Machine-learning estimates, not calculations

surrogate r²SCAN+rVV10 predicts that PbTi$_3$O$_7$(100) (P2$_1$/m) deposited on TiO$_2$(101) (I4$_1$/amd) has a work of separation of 0.95 J/m².
surrogate r²SCAN+rVV10 predicts that Fm-3m Co2MnGa(110) on Fm-3m Pt(111) has a work of separation of 4.71 J/m².
surrogate r²SCAN+rVV10 predicts that TiC(100) (Fm$\bar{3}$m) deposited on SiO$_2$(101) (I$\bar{4}$2d) (remark: this method failed a lab check: work of separation) has a work of separation of 1.52 J/m².
surrogate r²SCAN+rVV10 predicts that SmRh(110) (Pm$\bar{3}$m) deposited on SrZn$_2$As$_2$(10$\bar{1}$1) (P$\bar{3}$m1) (remark: this method failed a lab check: work of separation) has a work of separation of 1.47 J/m².
surrogate r²SCAN+rVV10 predicts that Fd-3m ZnAl2O4(100) on P-3m1 CaMg2Sb2(0001) has a work of separation of 1.73 J/m².
surrogate r²SCAN+rVV10 gives Fm-3m TiC(100) on P4/mmm NbRu(101) a work of separation of 3.86 J/m².
surrogate r²SCAN+rVV10 gives Mg$_2$Ge(110) (Fm$\bar{3}$m) deposited on CsBr(110) (Pm$\bar{3}$m) a work of separation of 0.54 J/m².
surrogate r²SCAN+rVV10 gives LiTl(100) (Pm$\bar{3}$m) deposited on BaF$_2$(110) (Fm$\bar{3}$m) (remark: this method failed a lab check: work of separation) a work of separation of 0.77 J/m².
surrogate r²SCAN+rVV10 gives LuPd(110) (Pm$\bar{3}$m) deposited on La(111) (Fm$\bar{3}$m) a work of separation of 2 J/m².
surrogate r²SCAN+rVV10 gives B20 PdGa(100) grown on cubic K2PtCl6(100) (remark: this method failed a lab check: work of separation) a work of separation of 0.47 J/m².
surrogate r²SCAN+rVV10 predicts that LuMg(111) (Pm$\bar{3}$m) deposited on NbSe$_2$(0001) (P6$_3$/mmc) has a work of separation of 2.33 J/m².
surrogate r²SCAN+rVV10 gives LaTe(100) (Fm$\bar{3}$m) deposited on MoGe$_2$(101) (Pnma) a work of separation of 1.91 J/m².